Neural-network predictions for materials that may not exist (not simulated directly):

Within ML-HSE06 + SOC, a MgTe₀.₇₅Se₀.₂₅/Hg₀.₁₂₅Cd₀.₈₇₅Se₀.₀₆₂₅Te₀.₉₃₇₅ heterostructure, strained to InP (001) (remark: this method failed a lab check) is found to have a CBM of Hg₀.₁₂₅Cd₀.₈₇₅Se₀.₀₆₂₅Te₀.₉₃₇₅ relative to MgSe₀.₂₅Te₀.₇₅ of -0.88 eV.
GaAs0.5Sb0.5/GaAs on GaAs(001) was studied in ML-HSE06 + SOC (remark: this method failed a lab check), where its CBM of GaAs relative to GaAs₀.₅Sb₀.₅ equals -0.19 eV.